Estimates for ideal, clean interfaces

crystal  functional  remark  result
film of Hf$_2$Si(001) on BAs(100)  ML-predicted r2SCAN+rVV10  this method failed a lab check: work of separation  work of separation per unit area 3.58 J/m^2
Fd-3m ZnFe2O4(111) on P63/mmc InGaO3(0001)  ML-predicted r2SCAN+rVV10  -  work of separation per unit area 1.82 J/m^2
P42/mnm SnO2(110) on I4/mmm CaO2(001)  ML-predicted r2SCAN+rVV10  -  work of separation per unit area 0.81 J/m^2
film of Hf$_2$Ge(101) on Pr(0001)  ML-predicted r2SCAN+rVV10  -  work of separation per unit area 2.41 J/m^2
film of VB$_2$(10$\bar{1}$2) on LaMg$_2$(111)  ML-predicted r2SCAN+rVV10  -  work of separation per unit area 3.17 J/m^2
Ru(0001)/NaTaO$_3$(001)  ML-predicted r2SCAN+rVV10  this method failed a lab check: a work of adhesion's change between two substrates  interface separation energy 1.26 J/m^2
Cu(001)/LiCl(110)  ML-predicted r2SCAN+rVV10  this method failed a lab check: a work of adhesion's change between two substrates  interface separation energy 0.56 J/m^2
Y(0001)/polar orthorhombic hafnia-type ZrO$_2$(110)  ML-predicted r2SCAN+rVV10  this method failed a lab check: a work of adhesion's change between two substrates  interface separation energy 2.36 J/m^2
Fm-3m ZrC(100) on C2/m NbSb2(10-1)  ML-predicted r2SCAN+rVV10  -  work of separation per unit area 1.28 J/m^2
film of trigonal SiO$_2$(10$\bar{1}$0) on BiGaO$_3$(010)  ML-predicted r2SCAN+rVV10  -  work of separation per unit area 1.46 J/m^2
film of Mo$_3$Al$_2$C(100) on TiSe(10$\bar{1}$0)  ML-predicted r2SCAN+rVV10  -  work of separation per unit area 2.77 J/m^2
film of HfRu(111) on HoTl(111)  ML-predicted r2SCAN+rVV10  -  work of separation per unit area 3.47 J/m^2
film of Ti$_5$Se$_4$(110) on BeO(10$\bar{1}$0)  ML-predicted r2SCAN+rVV10  this method failed a lab check: work of separation  work of separation per unit area 0.57 J/m^2
film of LaGa$_2$(10$\bar{1}$1) on TaIrTe$_4$(001)  ML-predicted r2SCAN+rVV10  -  work of separation per unit area 0.76 J/m^2
film of VTc(111) on YZn(110)  ML-predicted r2SCAN+rVV10  -  work of separation per unit area 3.61 J/m^2
film of Sr$_2$Nb$_2$O$_7$(010) on MgTe$_2$(110)  ML-predicted r2SCAN+rVV10  -  work of separation per unit area 0.39 J/m^2
film of NiSb(0001) on YPd$_3$(111)  ML-predicted r2SCAN+rVV10  -  work of separation per unit area 3.09 J/m^2
I4/m Hf5Te4(110) on I4/mmm TaNi2(001)  ML-predicted r2SCAN+rVV10  -  work of separation per unit area 2.34 J/m^2
Pm-3m NbIr3(111) on Pm-3m YMg(111)  ML-predicted r2SCAN+rVV10  -  work of separation per unit area 3.65 J/m^2
Pm-3m ScAl3(111) on P-3m1 HfS2(0001)  ML-predicted r2SCAN+rVV10  this method failed a lab check: work of separation  work of separation per unit area 0.73 J/m^2
film of Ti(10$\bar{1}$0) on rhombohedral InSe(0001)  ML-predicted r2SCAN+rVV10  this method failed a lab check: work of separation  work of separation per unit area 2.3 J/m^2
I4/mmm La2BiO2(101) on P-421m BaSe3(100)  ML-predicted r2SCAN+rVV10  this method failed a lab check: work of separation  work of separation per unit area 2.05 J/m^2
P63/mmc Pr(0001) on Pnma CaSnO3(100)  ML-predicted r2SCAN+rVV10  this method failed a lab check: work of separation  work of separation per unit area 2.88 J/m^2
film of SrO(100) on Er$_2$O$_2$Se(01$\bar{1}$1)  ML-predicted r2SCAN+rVV10  -  work of separation per unit area 0.85 J/m^2